Estimated by a model fitted to DFT

Calculations on Mn<sub>i</sub>–O<sub>i</sub> in m-HfO<sub>2</sub> with ML-predicted HSE06 (remark: shallow levels aren't counted) yield a (4+/3+) defect level above the top of the valence band of 0.83 eV. Calculations on Pd on C's site next to S on C's site in 4H-SiC (P63mc) with ML-HSE06 yield a pairing energy (Pd<sub>C</sub><sup>1-</sup> + S<sub>C</sub><sup>2+</sup> -> (Pd<sub>C</sub>-S<sub>C</sub>)<sup>1+</sup>, isolated defects minus complex) of 1 eV. Calculations on S diffusing interstitially in wurtzite GaN (charge state -2) with ML-predicted r²SCAN yield a migration barrier of 1.29 eV. Calculations on the complex formed by a Ge atom occupying an Al lattice site and an interstitial vanadium atom in alpha-Al<sub>2</sub>O<sub>3</sub> with ML-estimated HSE06 yield a pairing energy (Ge<sub>Al</sub><sup>1-</sup> + vanadium<sub>i</sub><sup>1-</sup> -> (Ge<sub>Al</sub>-vanadium<sub>i</sub>)<sup>2-</sup>, isolated defects minus complex) of 1.9 eV.